Formula, Method, Remark, Result
GaAsSb (Sb content 43.75%)/In0.4375Al0.5Ga0.0625As0.75P0.25 heterostructure on InP(001), ML-HSE06 with spin–orbit coupling, this method failed a lab check, valence-band edge of GaAs0.5625Sb0.4375 above that of In0.4375Al0.5Ga0.0625As0.75P0.25 0.68 eV
CdS/InGaAs (In content 12.5%) heterostructure on InP(001), ML-HSE06 with spin–orbit coupling, this method failed a lab check, valence-band edge of CdS above that of In0.125Ga0.875As -1.48 eV
In0.0625Al0.9375As0.8125P0.1875/InGaP (In content 31.25%) heterostructure on Ge(001), ML-HSE06 with spin–orbit coupling, this method failed a lab check, valence-band edge of In0.0625Al0.9375As0.8125P0.1875 above that of In0.3125Ga0.6875P -0.19 eV
Ge0.96875Sn0.03125/Si on Si0.5Ge0.5(001), ML-HSE06 with spin–orbit coupling, this method failed a lab check, valence-band edge of Ge0.96875Sn0.03125 above that of Si 0.87 eV
In0.375Ga0.625As0.8125Sb0.1875/InP heterostructure on GaSb(001), ML-HSE06 with spin–orbit coupling, this method failed a lab check, valence-band edge of In0.375Ga0.625As0.8125Sb0.1875 above that of InP 0.54 eV
Al0.875Ga0.125P/Al0.5625Ga0.4375As on Al0.625Ga0.375As(001), ML-HSE06 with spin–orbit coupling, this method failed a lab check, valence-band edge of Al0.875Ga0.125P above that of Al0.5625Ga0.4375As -0.50 eV
InGaP (In content 31.25%)/InAlAs (In content 81.25%) heterostructure on Ge(110), ML-HSE06 with spin–orbit coupling, this method failed a lab check, valence-band edge of In0.3125Ga0.6875P above that of In0.8125Al0.1875As -0.68 eV
CdSTe (Te content 31.25%)/InAlAs (In content 43.75%) heterostructure on InP(110), ML-HSE06 with spin–orbit coupling, this method failed a lab check, valence-band edge of CdS0.6875Te0.3125 above that of In0.4375Al0.5625As -0.26 eV
In0.75Al0.25As0.4375P0.5625/Zn0.3125Cd0.25Mg0.4375Se on InP(110), ML-HSE06 with spin–orbit coupling, this method failed a lab check, valence-band edge of In0.75Al0.25As0.4375P0.5625 above that of Zn0.3125Cd0.25Mg0.4375Se 0.96 eV
AlGaSb (Al content 87.5%)/In0.5Ga0.5As0.375Sb0.625 heterostructure on In0.3125Ga0.6875Sb(001), ML-HSE06 with spin–orbit coupling, this method failed a lab check, valence-band edge of Al0.875Ga0.125Sb above that of In0.5Ga0.5As0.375Sb0.625 -0.25 eV
HgMgTe (Hg content 43.75%)/InAlSb (In content 6.25%) heterostructure on In0.625Al0.375Sb(001), ML-HSE06 with spin–orbit coupling, this method failed a lab check, valence-band edge of Hg0.4375Mg0.5625Te above that of In0.0625Al0.9375Sb -0.56 eV
Zn0.1875Cd0.8125Se/In0.5625Al0.4375As0.625P0.375 on GaP(110), ML-HSE06 with spin–orbit coupling, this method failed a lab check, valence-band edge of Zn0.1875Cd0.8125Se above that of In0.5625Al0.4375As0.625P0.375 -0.44 eV
In0.0625Al0.5625Ga0.375As/InAlP (In content 93.75%) heterostructure on GaAs(110), ML-HSE06 with spin–orbit coupling, this method failed a lab check, valence-band edge of In0.0625Al0.5625Ga0.375As above that of In0.9375Al0.0625P 0.03 eV
AlAsSb (Sb content 62.5%)/In0.1875Al0.25Ga0.5625As heterostructure on GaAs(001), ML-HSE06 with spin–orbit coupling, this method failed a lab check, valence-band edge of AlAs0.375Sb0.625 above that of In0.1875Al0.25Ga0.5625As 0.46 eV
AlAsP (P content 12.5%)/AlGaAs (Al content 18.75%) heterostructure on AlSb(001), ML-HSE06 with spin–orbit coupling, this method failed a lab check, valence-band edge of AlAs0.875P0.125 above that of Al0.1875Ga0.8125As -0.43 eV
MgSSe (Se content 12.5%)/AlAsP (P content 37.5%) heterostructure on AlAs0.6875P0.3125(001), ML-HSE06 with spin–orbit coupling, this method failed a lab check, valence-band edge of MgS0.875Se0.125 above that of AlAs0.625P0.375 -1.83 eV
In0.4375Al0.1875Ga0.375P/In0.1875Al0.25Ga0.5625As0.3125Sb0.6875 heterostructure on GaAs(001), ML-HSE06 with spin–orbit coupling, this method failed a lab check, valence-band edge of In0.4375Al0.1875Ga0.375P above that of In0.1875Al0.25Ga0.5625As0.3125Sb0.6875 -1.38 eV
AlGaAs (Al content 12.5%)/In0.5Ga0.5As0.8125P0.1875 heterostructure on InP(001), ML-HSE06 with spin–orbit coupling, this method failed a lab check, valence-band edge of Al0.125Ga0.875As above that of In0.5Ga0.5As0.8125P0.1875 0.15 eV
AlGaP (Al content 25%)/GaAsP (P content 68.75%) heterostructure on GaAs(001), ML-HSE06 with spin–orbit coupling, this method failed a lab check, valence-band edge of Al0.25Ga0.75P above that of GaAs0.3125P0.6875 -0.25 eV
In0.0625Al0.6875Ga0.25Sb/In0.9375Ga0.0625As0.6875P0.3125 on GaAs0.0625Sb0.9375(001), ML-HSE06 with spin–orbit coupling, this method failed a lab check, valence-band edge of In0.0625Al0.6875Ga0.25Sb above that of In0.9375Ga0.0625As0.6875P0.3125 0.44 eV
CdTe/Hg0.625Cd0.375Te on InAs(110), ML-HSE06 with spin–orbit coupling, this method failed a lab check, valence-band edge of CdTe above that of Hg0.625Cd0.375Te -0.35 eV
Zn0.875Cd0.125Se0.0625Te0.9375/Zn0.9375Mg0.0625Se0.1875Te0.8125 on GaSb(001), ML-HSE06 with spin–orbit coupling, this method failed a lab check, valence-band edge of Zn0.875Cd0.125Se0.0625Te0.9375 above that of Zn0.9375Mg0.0625Se0.1875Te0.8125 0.08 eV
In0.25Al0.5625Ga0.1875N/MgO heterostructure on GaN(0001), ML-HSE06 with spin–orbit coupling, this method failed a lab check, valence-band edge of In0.25Al0.5625Ga0.1875N above that of MgO 0.69 eV
In0.5Ga0.5As0.5625P0.4375/AlGaAs (Al content 93.75%) heterostructure on InP(001), ML-HSE06 with spin–orbit coupling, this method failed a lab check, valence-band edge of In0.5Ga0.5As0.5625P0.4375 above that of Al0.9375Ga0.0625As 0.25 eV